Values estimated by a neural network for known or invented materials (not first-principles results)

When YRh on an AlGaN2(000-1) substrate is calculated with ML-r2SCAN with HSE06 band edges (remark: this method failed a lab check), the n-type Schottky barrier is 1.94 eV.

We ran ML-r2SCAN+rVV10 on melt-quenched amorphous B0.52Ti0.42La0.06O1.71 (remark: a learned potential made the glass) and found that its energy of formation ΔEf is -2.94 eV/atom.

When ScNi6AsPd2 [R3m, No. 160] is calculated with ML-r2SCAN+rVV10, the predicted electronic band gap is 0.00 eV.

We ran ML-r2SCAN+rVV10 with HSE06 band edges on 1L-SnS on a TaN(100) electrode (remark: this method failed a lab check) and found that its n-type Schottky barrier is 0.72 eV.

When Ti2V2O7 [P-1, No. 2] is calculated with ML-DFT (r2SCAN), the static dielectric constant is 24.0.

We ran ML-DFT (r2SCAN) on LaRh6GaGe3 [P-6m2, No. 187] and found that its K0 is 187 GPa.

We ran ML-r2SCAN+rVV10 with HSE06 band edges on a Dy-for-Ac substitution in actinium(III) chloride [P6_3/m, No. 176] (remark: further charges may be stable; 4f levels left out) and found that its E(+1/0) - E_VBM is 0.95 eV.

We ran ML-r2SCAN+rVV10 on a TiAl(101) coating on ReO3(110) (rhenium trioxide structure) (remark: this method failed a lab check) and found that its interfacial work of separation is 3.61 J/m².